# Predictions of a model fitted to DFT for real and hypothetical materials (not calculations)

VCr<sub>2</sub>BO<sub>6</sub> in P-1, #2, at 300 K; ML-r2SCAN; isotopically pure lattice thermal conductivity: 29.5 W/(m K)
Ti<sub>3</sub>HoCsS<sub>8</sub> in P6<sub>3</sub>, #173, at 300 K; ML-r2SCAN+rVV10; isotopically pure lattice thermal conductivity: 1.26 W/(m K)